Surrogate-model predictions (not first-principles results):

1. HgxMg1−xSe (x = 0.625)/In0.1875Al0.8125As0.5625Sb0.4375 heterojunction, (001) orientation, at the in-plane lattice constant of AlAs0.3125Sb0.6875: ML-HSE06 + SOC (remark: this method failed a lab check) valence band offset Ev(Hg0.625Mg0.375Se) − Ev(In0.1875Al0.8125As0.5625Sb0.4375) -0.7 eV
2. GaAs0.375Sb0.625/In0.5Al0.5As0.375P0.625 on InP(001): ML-HSE06 + SOC (remark: this method failed a lab check) valence band offset Ev(GaAs0.375Sb0.625) − Ev(In0.5Al0.5As0.375P0.625) 1.0 eV
3. ZnxCd1−xTe (x = 0.875)/AlAs1−xSbx (x = 0.25) heterojunction, (001) orientation, at the in-plane lattice constant of ZnTe: ML-HSE06 + SOC (remark: this method failed a lab check) valence band offset Ev(Zn0.875Cd0.125Te) − Ev(AlAs0.75Sb0.25) 0.0 eV
4. AlxGa1−xP (x = 0.125)/GaAs1−xSbx (x = 0.25) heterojunction, (001) orientation, at the in-plane lattice constant of AlP0.8125Sb0.1875: ML-HSE06 + SOC (remark: this method failed a lab check) valence band offset Ev(Al0.125Ga0.875P) − Ev(GaAs0.75Sb0.25) -0.9 eV
5. AlxGa1−xSb (x = 0.5)/AlxGa1−xSb (x = 0.4375) heterojunction, (001) orientation, at the in-plane lattice constant of In0.375Al0.625As: ML-HSE06 + SOC (remark: this method failed a lab check) valence band offset Ev(Al0.5Ga0.5Sb) − Ev(Al0.4375Ga0.5625Sb) 0.0 eV
6. gallium arsenide/In0.875Al0.125As0.375P0.625 heterojunction, (001) orientation, at the in-plane lattice constant of InP: ML-HSE06 + SOC (remark: this method failed a lab check) valence band offset Ev(GaAs) − Ev(In0.875Al0.125As0.375P0.625) 0.5 eV
7. In0.5Al0.125Ga0.375As/AlAs1−xPx (x = 0.875) heterojunction, (001) orientation, at the in-plane lattice constant of In0.3125Ga0.6875Sb: ML-HSE06 + SOC (remark: this method failed a lab check) valence band offset Ev(In0.5Al0.125Ga0.375As) − Ev(AlAs0.125P0.875) 0.4 eV
8. AlAs0.625Sb0.375/Zn0.5625Cd0.3125Mg0.125Se on InAs(001): ML-HSE06 + SOC (remark: this method failed a lab check) valence band offset Ev(AlAs0.625Sb0.375) − Ev(Zn0.5625Cd0.3125Mg0.125Se) 0.9 eV
9. InP1−xSbx (x = 0.125)/Al0.125Ga0.875As0.25P0.75 heterojunction, (001) orientation, at the in-plane lattice constant of InP: ML-HSE06 + SOC (remark: this method failed a lab check) valence band offset Ev(InP0.875Sb0.125) − Ev(Al0.125Ga0.875As0.25P0.75) 0.0 eV
10. InxGa1−xAs (x = 0.3125)/AlxGa1−xSb (x = 0.625) heterojunction, (110) orientation, at the in-plane lattice constant of CdSe: ML-HSE06 + SOC (remark: this method failed a lab check) valence band offset Ev(In0.3125Ga0.6875As) − Ev(Al0.625Ga0.375Sb) -0.2 eV
11. In0.5Al0.5As0.0625P0.9375/GaAs1−xPx (x = 0.3125) heterojunction, (001) orientation, at the in-plane lattice constant of In0.3125Ga0.6875As: ML-HSE06 + SOC (remark: this method failed a lab check) valence band offset Ev(In0.5Al0.5As0.0625P0.9375) − Ev(GaAs0.6875P0.3125) -0.7 eV
12. Si0.84375Ge0.15625/Si0.53125Ge0.46875 on Si0.5Ge0.5(001): ML-HSE06 + SOC (remark: this method failed a lab check) valence band offset Ev(Si0.84375Ge0.15625) − Ev(Si0.53125Ge0.46875) -0.2 eV